Machine-learning estimates, not calculations

With surrogate r2SCAN+rVV10, we obtain for P6/mmm NbAu2(11-20) on Fm-3m Pt(111) a work of separation W$_{sep}$ of 4.21 J m⁻².